Values estimated by a neural network for possibly hypothetical materials

ML-r²SCAN gives W2CoMo3 (P4/mmm, tetragonal) a plasma energy of 5.00 eV.
an ML model of the study of adsorption in HSE06+D4 (starting from r2SCAN's structures) gives the (001) facet of titanium dioxide (TiO2) (Pbcn, orthorhombic) a HSE06-D4 adsorption energy of OH of 1.77 eV.